Estimated by a model fitted to DFT

4H SiC(0001)B on R-3m RbDyO2(0001) | ML-predicted r2SCAN+rVV10 | W_sep: 0.75 J/m^2
CoAl(110)/TiO2(100) [P4_2/mnm] stack | ML-predicted r2SCAN+rVV10 (remark: this method failed a lab check: work of separation) | W_sep: 1.32 J/m^2